| Crystal | Space group | Method | Remark | Result |
|---|---|---|---|---|
| Th₂Ge₂B₉ | I4/mmm, tetragonal | ML-PBEsol | - | G-modulus 83 GPa |
| VZrLu₂P₃O₁₆ | R3̄, rhombohedral | ML-r2SCAN | - | G-modulus 40.0 GPa |
| interface between Sc₃Cd and a-ZrO₂ | - | ML-r2SCAN | a learned potential made the glass | work per unit area to separate the interface without relaxation 4.44 J/m^2 |
| PaSr₂K₃O₆ | C2, monoclinic | ML-r2SCAN | - | ε_elec from r2SCAN 3.22 |